Estimates, from a fitted model

Using CuK3As4Se8? Its ML-estimated forbidden gap is 1.39 eV.
Using PdPr2SrO5 (#127)? Its ML-estimated c-axis length is 4.287 Å.
Using CeMn6Sn6 (P6/mmm)? Its ML-estimated lattice parameter a is 5.47 Å.
Using TbBi2S4? Its ML-estimated forbidden gap is 1.03 eV.
Using NaGeAs? Its ML-estimated characteristic Debye temperature is 296 K.
Using CrTl2C5N6O? Its ML-estimated volume per atom V₀ is 18.8 Å³.
Using Mg1.1Sn0.9C2 (#186)? Its ML-estimated ionization energy is 5.33 eV.
Using Co2Y2S2O3? Its ML-estimated forbidden gap is 1.97 eV.
Using FeCsSb2Se3S2? Its ML-estimated electron effective mass m_e* is 3.87 m₀.
Using Sb2Tl4Se11? Its ML-estimated forbidden gap is 0.84 eV.
Using Rb2NaO2? Its ML-estimated forbidden gap is 1.70 eV.
Using Mo2Mg? Its ML-estimated hardness is 10.2 GPa.